Estimates for ideal, clean interfaces

Pm (0001) [P6_3/mmc] on CaCrO4 (100) [I4_1/amd] by ML-predicted r2SCAN+rVV10 (remark: this method failed a lab check: work of separation) → work of separation 2.9 J/m²
Sn (101) [I4_1/amd] on HoHg (111) [Pm-3m] by ML-predicted r2SCAN+rVV10 → work of separation 2.1 J/m²
TaB2 (0001) [P6/mmm] on BN (0001) [P6_3/mmc] by ML-predicted r2SCAN+rVV10 (remark: this method failed a lab check: work of separation) → work of separation 0.5 J/m²
Y2C (0001) [R-3m] on Li2Te (111) [Fm-3m] by ML-predicted r2SCAN+rVV10 (remark: this method failed a lab check: work of separation) → work of separation 0.7 J/m²
interface between CuZn (110) and C-terminated Ti3AlC (111) (antiperovskite type) by ML-predicted r2SCAN+rVV10 (remark: this method has passed no lab check, and failed one on pairs that react) → work of separation 3.1 J/m²
In (101) [I4/mmm] on GaAs (100) [F-43m] by ML-predicted r2SCAN+rVV10 (remark: this method failed a lab check: work of separation) → work of separation 1.2 J/m²
Fd-3m HfMo2(111) on Fm-3m LaMg3(111) by ML-predicted r2SCAN+rVV10 → work of separation 3.7 J/m²
Pb (111) [Fm-3m] on BeO2H2 (011) [P2_12_12_1] by ML-predicted r2SCAN+rVV10 (remark: this method failed a lab check: work of separation) → work of separation 0.3 J/m²
PbS (110) [Fm-3m] on AlP (100) [F-43m] by ML-predicted r2SCAN+rVV10 → work of separation 1 J/m²
TaB2 (10-11) [P6/mmm] on Ir (111) [Fm-3m] by ML-predicted r2SCAN+rVV10 → work of separation 4.1 J/m²
Bi2MgO6 (100) [P4_2/mnm] on Li2ZrF6 (10-10) [P-31m] by ML-predicted r2SCAN+rVV10 → work of separation 0.6 J/m²
Mo3Ge (111) [Pm-3n] on HfTe2 (0001) [P-3m1] by ML-predicted r2SCAN+rVV10 → work of separation 1.5 J/m²
ZrTe (11-20) [P-6m2] on RuO2 (110) [P4_2/mnm] by ML-predicted r2SCAN+rVV10 → work of separation 3.8 J/m²
Al (110) [Fm-3m] on Nd2O2Te (103) [I4/mmm] by ML-predicted r2SCAN+rVV10 (remark: this method failed a lab check: work of separation) → work of separation 1 J/m²
interface between La (111) and MoO3 (100) (molybdite type) by ML-predicted r2SCAN+rVV10 (remark: this method failed a lab check: a work of adhesion's change between two substrates) → work of separation 4.8 J/m²
MnTe (0001) [P6_3/mmc] on PbS (100) [Fm-3m] by ML-predicted r2SCAN+rVV10 → work of separation 0.3 J/m²
I4/mmm Mn2Au(110) on I4/mcm TiSb2(112) by ML-predicted r2SCAN+rVV10 → work of separation 2 J/m²
Fm-3m HgF2(111) on F-43m GaAs(111)A by ML-predicted r2SCAN+rVV10 → work of separation 2.1 J/m²
YSi2 (10-11) [P6/mmm] on Pd (111) [Fm-3m] by ML-predicted r2SCAN+rVV10 → work of separation 3.8 J/m²
PrMg (100) [Pm-3m] on NiTe2 (0001) [P-3m1] by ML-predicted r2SCAN+rVV10 → work of separation 2.2 J/m²
Ni (111) [Fm-3m] on SrHBr (001) [P4/nmm] by ML-predicted r2SCAN+rVV10 (remark: this method failed a lab check: work of separation) → work of separation 0.5 J/m²
Yb (110) [Fm-3m] on IrSi (011) [Pnma] by ML-predicted r2SCAN+rVV10 → work of separation 2.9 J/m²
SrSiO3 (11-1) [C2/c] on ZnSb2O6 (101) [P4_2/mnm] by ML-predicted r2SCAN+rVV10 → work of separation 1.1 J/m²
Yb (111) [Fm-3m] on Ru7B3 (0001) [P6_3mc] by ML-predicted r2SCAN+rVV10 → work of separation 3.8 J/m²
Cu2SiS3 (010) [Cc] on SnSe (100) [Pnma] by ML-predicted r2SCAN+rVV10 → work of separation 0.3 J/m²
LaCuO2 (11-20) [R-3m] on Ge (110) [Fd-3m] by ML-predicted r2SCAN+rVV10 → work of separation 0.9 J/m²
interface between NiAl (110) and SnO (001) (litharge type) by ML-predicted r2SCAN+rVV10 (remark: this method failed a lab check: a work of adhesion's change between two substrates) → work of separation 0.9 J/m²
YB2 (10-11) [P6/mmm] on AgInO2 (01-12) [R-3m] by ML-predicted r2SCAN+rVV10 (remark: this method failed a lab check: work of separation) → work of separation 2.8 J/m²
I4/mcm CoSn2(110) on P6/mmm ZrB2(10-11) by ML-predicted r2SCAN+rVV10 → work of separation 2.2 J/m²
MoO2 (100) [P4_2/mnm] on Pt (100) [Fm-3m] by ML-predicted r2SCAN+rVV10 → work of separation 1.9 J/m²
NaCl (110) [Fm-3m] on SnO2 (110) [P4_2/mnm] by ML-predicted r2SCAN+rVV10 → work of separation 0.7 J/m²
PtCoO2 (01-12) [R-3m] on RbLuSe2 (0001) [R-3m] by ML-predicted r2SCAN+rVV10 (remark: this method failed a lab check: work of separation) → work of separation 0.5 J/m²